Surrogate-model predictions for materials that may not exist (not first-principles results)

Within ML-r2SCAN, Co$_{2}$GeS$_{4}$ (space group #121) is found to have a saturation magnetic polarisation J$_{s}$ of 0.000 T.
Al$_{2}$Te$_{2}$Se (space group #60) was studied in ML-r2SCAN+rVV10, where its predicted minimum vertical gap between the valence and conduction bands equals 2.44 eV.
Within ML-r2SCAN, Mg7CuPt2O12 (space group C2) (at 300 K) is found to have a lattice thermal diffusivity of 3.48 mm²/s.
Within ML-r2SCAN, a neutral vacancy on the O sublattice in Ir$_{16}$O$_{7}$ (space group #217) (O-rich) is found to have a change in total magnetic moment of 0.01 μB.
ScMnWO$_{6}$ (space group #9) was studied in ML-r2SCAN+U, where its predicted direct-gap volume deformation potential a$_{V}$ equals 3.01 eV.
Cs$_{2}$AuHCl$_{6}$ (space group #139) was studied in ML-r2SCAN+rVV10, where its K/G equals 1.86.
Within ML-r2SCAN+rVV10, Ag(111)/CoSi$_{2}$(110) is found to have an interfacial distance of 2.21 Å.
RbBa$_{3}$GdIn$_{2}$Se$_{8}$ (space group #167) was studied in ML-r2SCAN+rVV10 and HSE06, where its total integrated IR intensity equals 2690 km/mol.